manganese beryllium aluminum silicide MnBe7Al2Si2 (P2/c, monoclinic), (2 1 0) surface by ML-r2SCAN meta-GGA => electron work function 4.29 eV
Ga3Mo2S7 (P-6), at 300 K by ML-r²SCAN+rVV10 => lattice thermal conductivity κl in the absence of isotopic disorder 38 W m⁻¹ K⁻¹
melt-quenched amorphous As22Ga8Sb26Se44 by ML-r²SCAN+rVV10 (remark: a learned potential made the glass) => modulus of elasticity 23.9 GPa
intermetallic TiNi4Ga3 (C2/c, monoclinic) by ML-r2SCAN meta-GGA => shear modulus 61 GPa
amorphous Co83Zn17 oxide by ML-r²SCAN with HSE06's shift (remark: a learned potential made the glass; this method failed a lab check) => predicted Tauc band gap 3.57 eV
melt-quenched amorphous Ti0.64Si0.14Hf0.11Zr0.11O2 by ML-r²SCAN with HSE06's shift (remark: a learned potential made the glass; this method failed a lab check) => predicted Tauc band gap 4.18 eV
SrMgPd (P21/c), Pd and Sr on each other's sites, charge: 0 by ML-r2SCAN meta-GGA => swap energy ΔE_swap for two nearby atoms 3.05 eV
K3La2ScSe6 (C2/m), (310) surface by ML-r2SCAN meta-GGA => surface energy σ 0.36 J m⁻²
barium silver palladium fluoride BaAg2PdF6 (I4/mmm, tetragonal) by ML-r2SCAN meta-GGA => electron effective mass m* 3.1 m_e
potassium magnesium hydride (100) (Pm-3m)/tin dioxide (100) (P4_2/mnm) heterojunction by ML-r²SCAN+rVV10 with HSE06 band edges => valence-band edge of KMgH3 above that of SnO2 2.14 eV
a-Cu16Nb65Ni19 by ML-r2SCAN meta-GGA (remark: a learned potential made the glass) => material density 8.51 g/cm^3
crystalline Ti3ZrC4 on amorphous alumina, interfacial oxygen 2 nm⁻² by ML-r2SCAN meta-GGA (remark: a learned potential made the glass) => work of separation W_sep without relaxation 3.34 J m⁻²
MoH6C2P2O6 (P-1) by ML-r2SCAN meta-GGA => shear modulus 11.8 GPa
Hf5Au3 (P63/mcm), (10-10) surface by ML-r2SCAN meta-GGA => electron work function 4.27 eV
Tl6TeS2 (P31m) by ML-r²SCAN+rVV10 => εs 31.2
Ti4Re2N (Fd-3m), Re and Ti on each other's sites, charge: 0 by ML-r2SCAN meta-GGA => swap energy ΔE_swap for two nearby atoms 1.74 eV
melt-quenched amorphous Zn0.48Sn0.32Ta0.2O1.62 by ML-r2SCAN meta-GGA (remark: a learned potential made the glass) => static relative permittivity εr 15.9
amorphous Sb50Ge8Nb42 by ML-r²SCAN+rVV10 (remark: a learned potential made the glass) => formation energy -0.05 eV/atom
melt-quenched amorphous Si0.69P0.27Y0.04O2.115 by ML-r²SCAN+rVV10 (remark: a learned potential made the glass) => material density 2.40 g/cm^3
germanium (Ge) (I4_1/amd, tetragonal), dilute Ru dopant by ML-r2SCAN meta-GGA => solution energy E_sol (elemental solute reference) 0.39 eV
Fr4AmO5 (C2), (001) surface by ML-r2SCAN meta-GGA => valence band maximum below the vacuum level 1.98 eV
Ba0.5Pb0.5Hf0.75Ti0.25O3/PbHf0.25Ti0.75O3 on Ba0.5Pb0.5TiO3(001) by an ML model of a dielectric-dependent hybrid+SOC (remark: this method failed a lab check) => conduction-band edge of PbHf0.25Ti0.75O3 above that of Ba0.5Pb0.5Hf0.75Ti0.25O3 -0.79 eV
Sc(0001) on YTaO4(010) (M′-fergusonite structure) by ML-r²SCAN+rVV10 with HSE06 band edges => Schottky barrier Φn 1.00 eV
AgLi2TaTe2S2 (P222, orthorhombic) by ML-r2SCAN meta-GGA => electronic contribution to the dielectric constant from r2SCAN 4.39
intermetallic Ba6Sc4Zn17Rh5 (P2/m, monoclinic) by ML-r2SCAN meta-GGA => formation energy -0.38 eV/atom
magnesium cadmium silicide Mg5Cd10Si16 (F-43m, cubic) by ML-r²SCAN, quasi-harmonic to first order => r2SCAN-calculated average linear thermal expansivity at T = 300 K 12.3 ppm/K
melt-quenched amorphous Ta0.95Si0.05OxNy (N/(N+O) = 0.2) by ML-r2SCAN meta-GGA (remark: a learned potential made the glass) => static relative permittivity εr 20.8
Mg4Te3Se (P-43m, cubic), antisite Te on the Mg sublattice by ML-r²SCAN+rVV10 with HSE06 band edges (remark: further charges may be stable) => ε(0/+) − Ev 0.91 eV
intermetallic Rh3ZrGa2 (P4/mmm, tetragonal), (1 0 3) surface by ML-r2SCAN meta-GGA => electron work function 4.52 eV
silicon dioxide (SiO2) (C2/c, monoclinic), As replacing Si by ML-DD-RSH-CAM (remark: further charges may be stable) => ε(−/0) − Ev 6.76 eV
Fr3CaMn2CrF11 (P-3m1, trigonal) by ML-HSE06 hybrid DFT => predicted Eg 3.76 eV
ThH20C9N2O9 (R3), (0001) surface, from the bulk band edges by ML-HSE06 hybrid DFT => valence band maximum below the vacuum level 6.93 eV